According to ML-r2SCAN+U, zinc hexafluorozirconate (R-3) (at T = 300 K) has a median lifetime (heat carriers) of 1.98 ps.
According to ML-r2SCAN, BaNbO6V (P21/c) (at T = 300 K) has a median lifetime (heat carriers) of 3.96 ps.
At the ML-r2SCAN level, Ca10O24P6Se (P-3) (at T = 300 K) shows a median lifetime (heat carriers) of 1.57 ps.
According to ML-r2SCAN, BaCrGaO4Pd (Pm) (at T = 300 K) has a median lifetime (heat carriers) of 6.3 ps.
At the ML-r2SCAN+rVV10 level, Mn3S8Te (C2/m) (at T = 300 K) shows a median lifetime (heat carriers) of 13.9 ps.
According to ML-r2SCAN+U, Ga2NiO6Si (C2/c) (at T = 300 K) has a median lifetime (heat carriers) of 21.5 ps.
According to ML-r2SCAN, Cd2Cr3GaS8 (R-3m) (at T = 300 K) has a median lifetime (heat carriers) of 42 ps.
At the ML-r2SCAN level, La3Mg2SbO9 (P21/c) (at 300 K) shows a median lifetime (heat carriers) of 13.9 ps.
At the ML-r2SCAN level, BeNb4O8F4 (C2221) (at 300 K) shows a median lifetime (heat carriers) of 9.1 ps.
According to ML-r2SCAN, copper diphosphide (P21/c) (at T = 300 K) has a median lifetime (heat carriers) of 13.8 ps.
At the ML-r2SCAN level, B2BaC2 (Pnnm) (at T = 300 K) shows a median lifetime (heat carriers) of 5.8 ps.
According to ML-r2SCAN, As6Be2Ca7 (C2/m) (at T = 300 K) has a median lifetime (heat carriers) of 6.7 ps.
At the ML-r2SCAN level, CuF4Rb2 (P21/c) (at T = 300 K) shows a median lifetime (heat carriers) of 4.2 ps.
According to ML-r2SCAN, boron (C2/m) (at T = 300 K) has a median lifetime (heat carriers) of 24.9 ps.
According to ML-r2SCAN+rVV10, KCd3Cl7·4H2O (P21/m) (at T = 300 K) has a median lifetime (heat carriers) of 4.4 ps.
According to ML-r2SCAN, yttrium oxytungstate (P212121) (at T = 300 K) has a median lifetime (heat carriers) of 13.2 ps.